Surrogate-model predictions for materials that may not exist:

When Cu(BF4)2 [#12] (at T = 300 K) is calculated with ML-r2SCAN+U, the four phonon percent of heat carrying phonons scattering is 33.6.

We ran ML-r2SCAN+U on Gd2NiRuO6 [#14] (at T = 300 K) and found that its four phonon percent of heat carrying phonons scattering is 5.70.

When Ba5As2OSe [#36] (at T = 300 K) is calculated with ML-r2SCAN, the four phonon percent of heat carrying phonons scattering is 14.3.

We ran ML-r2SCAN+U on langasite-type Sr3Fe3NbSi2O14 (at T = 300 K) and found that its four phonon percent of heat carrying phonons scattering is 20.0.

When Sr2OSe [#59] (at T = 300 K) is calculated with ML-r2SCAN, the four phonon percent of heat carrying phonons scattering is 12.3.

When AgErBr4 [#13] (at T = 300 K) is calculated with ML-r2SCAN+rVV10, the four phonon percent of heat carrying phonons scattering is 20.2.

When SrZnCr2O8 [#148] (at T = 300 K) is calculated with ML-r2SCAN, the four phonon percent of heat carrying phonons scattering is 18.3.

When SrGdTa3O10 [#13] (at T = 300 K) is calculated with ML-r2SCAN, the four phonon percent of heat carrying phonons scattering is 5.57.

We ran ML-r2SCAN on YMn2Cr3S8 [#166] (at T = 300 K) and found that its four phonon percent of heat carrying phonons scattering is 5.10.

We ran ML-r2SCAN+U on Fe2Cr2O9 [C2/m] (at 300 K) and found that its four phonon percent of heat carrying phonons scattering is 28.7.

When ScBrO4 [#13] (at T = 300 K) is calculated with ML-r2SCAN, the four phonon percent of heat carrying phonons scattering is 8.7.

We ran ML-r2SCAN on Gd2MoO6 [#19] (at T = 300 K) and found that its four phonon percent of heat carrying phonons scattering is 5.10.

We ran ML-r2SCAN on Ba3Sb4O13 [P-1] (at 300 K) and found that its four phonon percent of heat carrying phonons scattering is 9.2.

When Ca3InCNBr2 [#62] (at T = 300 K) is calculated with ML-r2SCAN, the four phonon percent of heat carrying phonons scattering is 13.6.

We ran ML-r2SCAN+rVV10 on BaSrGe2Se4 [P2/m] (at 300 K) and found that its four phonon percent of heat carrying phonons scattering is 19.6.

When CeAs5O12 [#166] (at T = 300 K) is calculated with ML-r2SCAN, the four phonon percent of heat carrying phonons scattering is 10.7.

We ran ML-r2SCAN on La3NiWBrO8 [#13] (at T = 300 K) and found that its four phonon percent of heat carrying phonons scattering is 7.4.

When Ba7Ca7La2Sn14O45 [#4] (at T = 300 K) is calculated with ML-r2SCAN, the four phonon percent of heat carrying phonons scattering is 9.2.

We ran ML-r2SCAN on MgVO3Cl [#62] (at T = 300 K) and found that its four phonon percent of heat carrying phonons scattering is 15.5.

When Fr3CaPa2VC2O12 [#8] (at T = 300 K) is calculated with ML-r2SCAN, the four phonon percent of heat carrying phonons scattering is 18.0.

When La2NiRuO6 [#14] (at T = 300 K) is calculated with ML-r2SCAN+U, the four phonon percent of heat carrying phonons scattering is 5.37.

When Y2MgSe4 [C2/m] (at 300 K) is calculated with ML-r2SCAN+rVV10, the four phonon percent of heat carrying phonons scattering is 7.6.

When MnTiSiO6 [#102] (at T = 300 K) is calculated with ML-r2SCAN+U, the four phonon percent of heat carrying phonons scattering is 3.41.

When AgAlIn4Se8 [F-43m] (at 300 K) is calculated with ML-r2SCAN, the four phonon percent of heat carrying phonons scattering is 11.7.

We ran ML-r2SCAN+rVV10 on AgSc5Te8 [#216] (at T = 300 K) and found that its four phonon percent of heat carrying phonons scattering is 10.9.

When NiTi2O5 [#15] (at T = 300 K) is calculated with ML-r2SCAN+U, the four phonon percent of heat carrying phonons scattering is 4.79.

We ran ML-r2SCAN on Ga9Al7O24 [#146] (at T = 300 K) and found that its four phonon percent of heat carrying phonons scattering is 2.93.

When Cs2SeF6 [#225] (at T = 300 K) is calculated with ML-r2SCAN+rVV10, the four phonon percent of heat carrying phonons scattering is 25.9.

When La2SiO5 [C2/c] (at 300 K) is calculated with ML-r2SCAN, the four phonon percent of heat carrying phonons scattering is 15.2.

When Sr5CaTc4O20 [#12] (at T = 300 K) is calculated with ML-r2SCAN, the four phonon percent of heat carrying phonons scattering is 18.8.

When TeZnCr4O8 [#216] (at T = 300 K) is calculated with ML-r2SCAN, the four phonon percent of heat carrying phonons scattering is 3.41.

We ran ML-r2SCAN+U on LaSmSb2Pb4O12 [C2/m] (at 300 K) and found that its four phonon percent of heat carrying phonons scattering is 21.7.